Machine-learning estimates, not calculations

compound; method; work of separation W_sep [J/m²]
neodymium monoselenide (100)/cubic tantalum nitride (100) stack; surrogate r²SCAN+rVV10; 1.33